Estimates, from a fitted model

compound | ML-estimated elastic constant C12 [GPa]
LuSiB2Ni2 | 125
SnFeCa | 25.8
Pb2Cu3F10 | 43.3
Cr3.3Pt0.7 | 92
FeZrV | 102
InO4Sb | 115
Fe0.95Hg0.05 | 114
Ca0.3La1.125Nd0.125Ba1.45Cu3O6.4 | 103
SeAg | 36.7
IrAgCu | 139
Tm3NbO7 | 90
Ga2Zn3Ge3O12 | 119
SnNbMg3F13 | 34.1
RuRb2I6 | 12.0
Zr0.9Y0.1 | 60
Fm-3m As0.43Pd0.57 | 117